# Predictions of a model fitted to DFT for possibly hypothetical materials (not calculations)

We ran ML-r²SCAN+rVV10 with HSE06 band edges on the TaS$_2$/ML MoTe$_2$ junction (remark: this method failed a lab check) and found that its electron barrier is 1.43 eV.

When monoclinic La$_8$Y$_4$In$_9$Sn$_3$ in C2 is calculated with ML-r2SCAN, the shear modulus is 30.0 GPa.

When magnesium replacing gallium (MgGa) in cubic ordered In$_{0.75}$Ga$_{0.25}$As in P-43m is calculated with ML-r²SCAN+rVV10 with HSE06 band edges (remark: further charges may be stable), the transition level above valence band (0/-1) is 0.02 eV.

We ran ML-r2SCAN on the a-SiO$_2$/a-HfO$_2$ heterostructure with a ternary oxide interlayer of 50 cation% Li and 50 cation% Y (remark: a learned potential made the glass; this method failed a lab check; the HfO2 is largely crystalline) and found that its threshold shift is -0.668 V.

When Zn on W's site in WSeS in P-3m1 is calculated with ML-HSE06 (remark: further charges may be stable), the transition level above valence band (0/-1) is 0.45 eV.

When NbSc on amorphous HfO2 is calculated with ML-r2SCAN (remark: a learned potential made the glass), the unrelaxed work of separation is 3.98 J/m².

When Pt(111) on Si-ended CoSi(111) (FeSi structure) is calculated with ML-r²SCAN+rVV10 (remark: this method failed a lab check), the work of separation is 3.94 J/m².

When triclinic Bi$_3$SbO$_7$ in P1 is calculated with ML-r2SCAN, the shear modulus is 45.9 GPa.

We ran ML-r2SCAN on orthorhombic MnTe$_2$S$_4$ in Pnma and found that its electron effective mass is 0.71 m_e.

We ran ML-r2SCAN on monoclinic Co$_4$Ge$_3$In in Pm and found that its predicted band gap is 0.00 eV.

When the tetragonal TaNb$_4$S$_4$(110) surface in I4/m is calculated with ML-RPBE, the adsorption energy of H by RPBE is 0.04 eV.

When the (102) surface of Zr6Sb2N in F222 is calculated with ML-r²SCAN+rVV10, the work function is 3.64 eV.

We ran ML-r²SCAN+rVV10 with HSE06 band edges on LiAlSi(110) (F-43m)/ZnCN$_2$(110) (I-42d) and found that its valence offset (film less substrate) is 2.75 eV.

When the (20-3) surface of NaSrP3O9 in P-1 (from the bulk band edges) is calculated with ML-r2SCAN, the ionization potential is 8.21 eV.

We ran ML-r2SCAN on tetragonal Sc$_{18}$Cu$_5$Si$_4$Sb$_{12}$ in I4/mcm and found that its predicted band gap is 0.00 eV.

When praseodymium replacing zinc (PrZn) in tetragonal ordered ZnSe$_{0.2}$S$_{0.8}$ in I-4m2 is calculated with ML-r²SCAN with HSE06 band edges (remark: further charges may be stable; 4f levels left out), the transition level above valence band (+1/0) is 2.99 eV.

We ran ML-HSE06 + SOC on InGaP (In content 18.75%)/GaAs grown on GaP(001) (remark: this method failed a lab check) and found that its hole barrier from the first layer into the second is -0.61 eV.

We ran ML-r²SCAN+rVV10 on trigonal KTlCaCl$_6$ in P-31c and found that its electron effective mass is 1.68 m_e.

When orthorhombic K$_3$Hf$_3$Ti$_6$SbS$_{21}$ in Ccce is calculated with ML-r²SCAN+rVV10, the shear modulus is 16.9 GPa.

When cubic Fe$_{21}$In$_2$B$_6$ in Fm-3m is calculated with ML-r2SCAN, the predicted band gap is 0.00 eV.

We ran ML-r2SCAN on amorphous Y53Si27Ta20 oxide (remark: a learned potential made the glass) and found that its predicted gap with tail states is 4.17 eV.

When triclinic GdBO$_3$ in P-1 is calculated with ML-HSE06, the electronic permittivity is 3.30.

When Li on Zn's site in Li2ZnSnS4 in I-4 (in the growth that favours it most) is calculated with ML-r²SCAN with HSE06 band edges (remark: further charges may be stable), the formation energy with Fermi level in mid gap is 0.32 eV.

When the Ag(100)/ML MoSi$_2$N$_4$ junction is calculated with ML-r²SCAN+rVV10 with HSE06 band edges (remark: this method failed a lab check), the electron barrier is 0.09 eV.